Compound & Space group & Case & Functional & Remark & Result \\
\hline
ScHf$_5$N$_5$ & No. 12 & - & ML-r²SCAN+rVV10 & - & smallest principal plasma frequency 3.63 eV \\
Ag$_3$BiTe$_4$ & No. 10 & - & ML-r²SCAN+rVV10 & - & B 51 GPa \\
Sn$_5$ScAg$_4$ & No. 38 & - & ML-r2SCAN meta-GGA & - & product of resistivity and mean free path 17.1 ×10⁻¹⁶ Ω m² \\
Y$_2$ScRh & No. 44 & - & ML-r2SCAN meta-GGA & - & absorptive part of the interband relative permittivity at 0.5 eV 54 \\
SbS2 & P-3m1 & - & ML-r2SCAN meta-GGA & - & elastic stiffness C12 35 GPa \\
Na$_3$LiAl$_4$Te$_8$ & No. 81 & - & ML-r2SCAN meta-GGA & - & largest piezoelectric energy harvesting (PEH) figure of merit 0.28 GPa \\
Mg$_2$Zn$_3$Ga$_3$Ag$_8$ & No. 123 & - & ML-r2SCAN meta-GGA & - & volume-normalised absorption cross-section of a small spherical particle in water over 400–700 nm 12.6 μm²/μm³ \\
La$_{21}$SbIr$_8$Se$_{18}$ & No. 13 & - & ML-r²SCAN+rVV10 & - & average volume per atom 27.6 Å³ per atom \\
MgZnSe$_2$ & No. 122 & substitutional nickel impurity at the magnesium site (NiMg) & ML-r²SCAN+rVV10 with HSE06 band edges & further charges may be stable & (0/-) level's depth below the conduction band minimum 0.77 eV \\
NiInSb & F-43m & - & ML-r2SCAN meta-GGA & - & elastic stiffness C11 145 GPa \\
C$_{12}$H$_{12}$CdCl$_2$Zr$_2$O$_2$ & No. 2 & - & ML-r²SCAN+rVV10 & - & Θ$_D$ from the first moment of the phonon DOS 1893 K \\
Ca3Th2S7 & R-3c & - & ML-r²SCAN+rVV10 & - & hole effective mass in the ab plane 1.91 m_0 \\